Predictions of a model fitted to DFT.

Compound, Symmetry, Theory, Refractive index n (λ = 589 nm)
K2HgCd2Se4, C2/m, ML-r2SCAN+rVV10 shifted to the HSE06 gap, 2.72
K₂TeBr₂O₉, P1̄, ML-r2SCAN shifted to the HSE06 gap, 1.79
C₂₀H₂₀Br₄CuN₁₄, P1̄, ML-r2SCAN+rVV10 shifted to the HSE06 gap, 1.83
Sm₆NpO₁₂, R3̄, ML-r2SCAN shifted to the HSE06 gap, 2.02